Surrogate-model predictions

Task: estimate the ML-predicted hybrid DFT (HSE06) result for the Sc_Hf-Br_O associate in baddeleyite-type hafnium(IV) oxide.
Answer: association energy (positive means attraction) for Br_O^{+3} + Sc_Hf^{-1} -> (Br_O–Sc_Hf)^{+2} 1.41 eV